Within ML-r2SCAN meta-GGA, a neutral vacant Pt site (VPt) in BaRh4Pt6 (space group P212121) (platinum-rich environment) is found to have a defect formation energy (no ionic relaxation) of 1.41 eV.
A neutral Si vacancy in Bi7GaSi8O28 (space group C2) (Si-rich) was studied in ML-r2SCAN meta-GGA, where its defect formation energy (no ionic relaxation) equals 16.0 eV.
A neutral vacant S site (VS) in Zn3BeS4 (space group I-42m) (sulfur-rich environment) was studied in ML-r2SCAN meta-GGA, where its defect formation energy (no ionic relaxation) equals 4.71 eV.
A neutral Tl vacancy in TlAlAs2 (space group I-42d) (Tl-rich) was studied in ML-r2SCAN+rVV10, where its defect formation energy (no ionic relaxation) equals 3.28 eV.
Within ML-r2SCAN meta-GGA, a neutral vacant Nb site (VNb) in NbCu3 (space group I4/mmm) (niobium-rich environment) is found to have a defect formation energy (no ionic relaxation) of 2.12 eV.
A neutral vacant Gd site (VGd) in LaGd2Ta3O12 (space group I41/a) (gadolinium-rich environment) was studied in ML-r2SCAN meta-GGA, where its defect formation energy (no ionic relaxation) equals 16.9 eV.
A neutral vacant Si site (VSi) in SrSi2 (space group P63/mmc) (silicon-rich environment) was studied in ML-r2SCAN meta-GGA, where its defect formation energy (no ionic relaxation) equals 0.96 eV.
Within ML-r2SCAN meta-GGA, a neutral vacant Sc site (VSc) in ScAu3 (space group Pm-3m) (scandium-rich environment) is found to have a defect formation energy (no ionic relaxation) of 2.95 eV.
Within ML-r2SCAN meta-GGA, a neutral vacant O site (VO) in Ba5O4Te (space group Cmmm) (oxygen-rich environment) is found to have a defect formation energy (no ionic relaxation) of 6.3 eV.
A neutral vacant Se site (VSe) in PdNb3Se6 (space group P6322) (selenium-rich environment) was studied in ML-r2SCAN meta-GGA, where its defect formation energy (no ionic relaxation) equals 3.24 eV.
A neutral vacant P site (VP) in Ga8BiP7 (space group Pm) (phosphorus-rich environment) was studied in ML-r2SCAN meta-GGA, where its defect formation energy (no ionic relaxation) equals 3.56 eV.
Within ML-r2SCAN meta-GGA, a neutral Sn vacancy in YbAgSn (space group P63mc) (Sn-rich) is found to have a defect formation energy (no ionic relaxation) of 2.74 eV.
Within ML-r2SCAN meta-GGA, a neutral vacant Sr site (VSr) in SrPtSn (space group Pnma) (strontium-rich environment) is found to have a defect formation energy (no ionic relaxation) of 3.15 eV.
A neutral vacant N site (VN) in LaAl2GaN4 (space group Cm) (nitrogen-rich environment) was studied in ML-r2SCAN meta-GGA, where its defect formation energy (no ionic relaxation) equals 3.85 eV.
Within ML-r2SCAN+rVV10, a neutral vacant Ta site (VTa) in TaNiS3 (space group Fmm2) (tantalum-rich environment) is found to have a defect formation energy (no ionic relaxation) of 6.5 eV.
Within ML-r2SCAN meta-GGA, a neutral vacant Pb site (VPb) in PbRuSb (space group Ima2) (lead-rich environment) is found to have a defect formation energy (no ionic relaxation) of 1.73 eV.
Within ML-r2SCAN meta-GGA, a neutral Rh vacancy in Ti2CoAgPRh (space group P-3m1) (Rh-rich) is found to have a defect formation energy (no ionic relaxation) of 2.55 eV.
A neutral Cs vacancy in CsKSe (space group Pnma) (Cs-rich) was studied in ML-r2SCAN+rVV10, where its defect formation energy (no ionic relaxation) equals 3.30 eV.
A neutral Mg vacancy in MgTm2O4 (space group Pnma) (Mg-rich) was studied in ML-r2SCAN meta-GGA, where its defect formation energy (no ionic relaxation) equals 9.6 eV.
A neutral As vacancy in CdLuAsSe (space group R3m) (As-rich) was studied in ML-r2SCAN+rVV10, where its defect formation energy (no ionic relaxation) equals 3.61 eV.
Within ML-r2SCAN meta-GGA, a neutral Cu vacancy in Zr24CuGe2Bi12P (space group Cm) (Cu-rich) is found to have a defect formation energy (no ionic relaxation) of 0.96 eV.
Within ML-r2SCAN meta-GGA, a neutral vacant Pd site (Va_Pd) in VGa2Pd6 (space group P-3) (palladium-rich environment) is found to have a defect formation energy (no ionic relaxation) of 1.48 eV.
Within ML-r2SCAN meta-GGA, a neutral vacant Mo site (VMo) in Rh2Cu(MoO3)4 (space group P21/c) (molybdenum-rich environment) is found to have a defect formation energy (no ionic relaxation) of 7.1 eV.
Within ML-r2SCAN meta-GGA, a neutral Ti vacancy in Cu2TiSeO6 (space group P6322) (Ti-rich) is found to have a defect formation energy (no ionic relaxation) of 12.9 eV.